# Properties predicted by machine learning for possibly hypothetical materials (not simulated directly)

an ML model of a learned potential run on amorphous Si0.72Ta0.18Ca0.1O1.28N0.473 finished: density = 3.66 g/cm³
an ML model of a learned potential run on amorphous Se69Sc31 oxide finished: density = 3.64 g/cm³